Predictions of a model fitted to DFT for materials that may not exist.

trigonal Mn2NbMoO6 (space group P-31m, no. 162) by ML-r²SCAN+U and HSE06 => static dielectric constant κ 30.7
orthorhombic AsO(PO4) (space group Pnma, no. 62) by ML-r²SCAN => static dielectric constant κ 7.6